# Output of a DFT surrogate for materials that may not exist

We ran ML-r²SCAN+rVV10 with HSE06 band edges on a Te-on-Cd antisite defect in MgCd3Te4 (space group Amm2) (remark: further charges may be stable) and found that its acceptor ionization energy (0/-1) is 1.44 eV.
We ran ML-r²SCAN with HSE06 band edges on a substitutional Zr impurity at the La site in SrLaInO4 (space group Pca21) (remark: further charges may be stable) and found that its acceptor ionization energy (0/-1) is 3.93 eV.
We ran ML-r²SCAN with HSE06 band edges on a substitutional Nb impurity at the Ti site in magnesium metatitanate (space group R-3) (remark: further charges may be stable) and found that its acceptor ionization energy (0/-1) is 4.83 eV.
We ran ML-HSE06 on a substitutional C impurity at the P site in BaP10 (space group Cmc21) (remark: further charges may be stable) and found that its acceptor ionization energy (0/-1) is 0.72 eV.
When a substitutional Mg impurity at the In site in Ag2In2TeSe3 (space group C2) is calculated with ML-r²SCAN+rVV10 with HSE06 band edges (remark: further charges may be stable), the acceptor ionization energy (0/-1) is 0.02 eV.
When a substitutional Mg impurity at the In site in InPS4 (space group I-4) is calculated with ML-r²SCAN with HSE06 band edges (remark: further charges may be stable), the acceptor ionization energy (0/-1) is 0.74 eV.
When a substitutional W impurity at the Nb site in barium indium niobate (space group Fm-3m) is calculated with ML-r²SCAN with HSE06 band edges (remark: further charges may be stable), the acceptor ionization energy (0/-1) is 4.45 eV.
When a substitutional Al impurity at the Zr site in BaZr2O5 (space group C2/m) is calculated with ML-r²SCAN with HSE06 band edges (remark: further charges may be stable), the acceptor ionization energy (0/-1) is 1.08 eV.
We ran ML-DD-RSH-CAM on a substitutional P impurity at the Se site in indium monoselenide (space group P63/mmc) (remark: further charges may be stable) and found that its acceptor ionization energy (0/-1) is 0.44 eV.
When a native F interstitial in Ba2NF (space group Fd-3m) is calculated with ML-r²SCAN with HSE06 band edges (remark: further charges may be stable), the acceptor ionization energy (0/-1) is 0.52 eV.
We ran ML-HSE06 on a substitutional Li impurity at the Ca site in calcium metaantimonate (space group P-31m) (remark: further charges may be stable) and found that its acceptor ionization energy (0/-1) is 0.88 eV.
When a Ge-on-Se antisite defect in GeSe2S4 (space group R3m) is calculated with ML-DD-RSH-CAM (remark: further charges may be stable), the acceptor ionization energy (0/-1) is 1.38 eV.